| formula | functional | density [g/cc] |
|---|---|---|
| glassy GeSbSe (atomic ratio Ge:Sb:Se = 15:13:72) | an ML model of a learned potential | 4.42 |